Estimates for ideal, clean interfaces

ML-predicted r2SCAN+rVV10 gives rutile CoF2(101) with a tetragonal InPS4(100) overlayer a work of separation of 0.45 J/m².